Estimated by a model fitted to DFT

With ML-predicted r2SCAN+rVV10, we obtain for the orthorhombic W$_{2}$C(111)/bcc Li(100) interface an ideal work of separation of 2.69 J m⁻². Calculations on the cubic Fe(100)/β-PbF$_{2}$(110) interface with ML-predicted r2SCAN+rVV10 (remark: this method failed a lab check: work of separation) yield an ideal work of separation of 1.14 J m⁻². Calculations on Pm-3n Cr3Si(100) on F-43m BP(100) with ML-predicted r2SCAN+rVV10 (remark: this method failed a lab check: work of separation) yield an ideal work of separation of 4.57 J m⁻². Calculations on the cubic CsBr(110)/rhombohedral LaAlO$_{3}$(10$\bar{1}$4) interface with ML-predicted r2SCAN+rVV10 yield an ideal work of separation of 0.49 J m⁻². Calculations on the rhombohedral Bi(0001)/monoclinic LaNbO$_{4}$(010) interface with ML-predicted r2SCAN+rVV10 (remark: this method failed a lab check: work of separation) yield an ideal work of separation of 0.35 J m⁻². With ML-predicted r2SCAN+rVV10, we obtain for the NaCl-type ErAs(100)/α-Al(111) interface an ideal work of separation of 1.14 J m⁻². Calculations on the tetragonal ZrSiS(001)/tetragonal Cu$_{2}$CdGeSe$_{4}$(001) interface with ML-predicted r2SCAN+rVV10 (remark: this method failed a lab check: work of separation) yield an ideal work of separation of 0.36 J m⁻². Calculations on P63/mmc Lu(0001) on P63/mmc Hf(10-10) with ML-predicted r2SCAN+rVV10 yield an ideal work of separation of 3.17 J m⁻². Calculations on Fm-3m Th(100) on Pnnm Ti2Se(100) with ML-predicted r2SCAN+rVV10 yield an ideal work of separation of 2.61 J m⁻². With ML-predicted r2SCAN+rVV10, we obtain for Ia-3 In2O3(100) on I23 Bi12SiO20(100) an ideal work of separation of 1.41 J m⁻². With ML-predicted r2SCAN+rVV10, we obtain for P63/mmc MoS2(0001) on R-3m KLaTe2(11-20) an ideal work of separation of 0.31 J m⁻². Calculations on the ruthenium diboride-structured RuB$_{2}$(110)–Zr(0001) interface with ML-predicted r2SCAN+rVV10 (remark: this method has passed no lab check, and failed one on pairs that react) yield an ideal work of separation of 5.11 J m⁻². Calculations on the orthorhombic Ag$_{2}$SeO$_{4}$(011)/cubic ZnAl$_{2}$O$_{4}$(110) interface with ML-predicted r2SCAN+rVV10 yield an ideal work of separation of 1.25 J m⁻². Calculations on the cubic HoTl(111)/trigonal MgO$_{2}$H$_{2}$(0001) interface with ML-predicted r2SCAN+rVV10 (remark: this method failed a lab check: work of separation) yield an ideal work of separation of 1 J m⁻². With ML-predicted r2SCAN+rVV10, we obtain for the monoclinic CaGa$_{4}$O$_{7}$(100)/cubic CrN(100) interface an ideal work of separation of 2.55 J m⁻². With ML-predicted r2SCAN+rVV10, we obtain for Fm-3m Th(111) on I4/mmm Ba2ZnN2(001) (remark: this method failed a lab check: work of separation) an ideal work of separation of 1.46 J m⁻². Calculations on the tetragonal TiAl$_{3}$(001)/cubic RuS$_{2}$(100) interface with ML-predicted r2SCAN+rVV10 (remark: this method failed a lab check: work of separation) yield an ideal work of separation of 3.14 J m⁻². With ML-predicted r2SCAN+rVV10, we obtain for the hexagonal Hf(10$\bar{1}$0)/hexagonal MoC(11$\bar{2}$0) interface an ideal work of separation of 5.7 J m⁻². Calculations on R-3m Bi2Se3(0001) on F-43m ZnTe(111)A with ML-predicted r2SCAN+rVV10 yield an ideal work of separation of 0.4 J m⁻². With ML-predicted r2SCAN+rVV10, we obtain for P63/mmc TaS2(0001) on Fd-3m LuRh2(111) an ideal work of separation of 2.54 J m⁻². With ML-predicted r2SCAN+rVV10, we obtain for R-3c Al2O3(0001) on P-62m CaAgP(10-10) an ideal work of separation of 1.92 J m⁻². Calculations on the cubic V$_{3}$Sb(110)/orthorhombic CaAg(010) interface with ML-predicted r2SCAN+rVV10 yield an ideal work of separation of 2.1 J m⁻². With ML-predicted r2SCAN+rVV10, we obtain for the rhombohedral ScCl$_{3}$(0001)/cubic ScPdSb(110) interface an ideal work of separation of 0.3 J m⁻². With ML-predicted r2SCAN+rVV10, we obtain for CuPd(110) on HfO2(001) (tetragonal zirconia structure) (remark: this method failed a lab check: a work of adhesion's change between two substrates) an ideal work of separation of 1.21 J m⁻². With ML-predicted r2SCAN+rVV10, we obtain for Pm-3m FeRh(100) on Fd-3m YRh2(110) an ideal work of separation of 4.29 J m⁻². Calculations on the cubic HoTl(100)/cubic MgAg(100) interface with ML-predicted r2SCAN+rVV10 yield an ideal work of separation of 2.24 J m⁻². Calculations on the HfO$_{2}$(100) (polar orthorhombic hafnia type)–Pd(111) interface with ML-predicted r2SCAN+rVV10 (remark: this method failed a lab check: a work of adhesion's change between two substrates) yield an ideal work of separation of 1.32 J m⁻². Calculations on the cubic SrMg(110)/tetragonal RuIn$_{3}$(101) interface with ML-predicted r2SCAN+rVV10 (remark: this method failed a lab check: work of separation) yield an ideal work of separation of 1.74 J m⁻². Calculations on the bcc Nb(110)/hexagonal BaAgSb(0001) interface with ML-predicted r2SCAN+rVV10 (remark: this method failed a lab check: work of separation) yield an ideal work of separation of 0.62 J m⁻². With ML-predicted r2SCAN+rVV10, we obtain for the tetragonal HfH$_{2}$(112)/rhombohedral Ni$_{3}$S$_{2}$(10$\bar{1}$1) interface an ideal work of separation of 2.19 J m⁻². With ML-predicted r2SCAN+rVV10, we obtain for the orthorhombic CaAg(111)/cubic Ir(111) interface an ideal work of separation of 3.12 J m⁻². Calculations on the hexagonal Nb$_{3}$S$_{4}$(11$\bar{2}$0)/α-Ta(100) interface with ML-predicted r2SCAN+rVV10 yield an ideal work of separation of 2.55 J m⁻².